Estimates from a network trained on simulations for materials that may not exist

We ran ML-r²SCAN on Ti$_{14}$ZnGa$_{7}$Fe$_{28}$As$_{9}$ in P312 and found that its shear modulus is 107 GPa.
When ordered Hf$_{1.5}$ZrTi$_{0.5}$ScN$_{4}$ in P2/m is calculated with ML-r²SCAN, the shear modulus is 176 GPa.
We ran ML-r²SCAN on PdZrAl3 in Cmcm and found that its shear modulus is 71 GPa.
When CaHgSeS in P3m1 is calculated with ML-r²SCAN, the shear modulus is 8.8 GPa.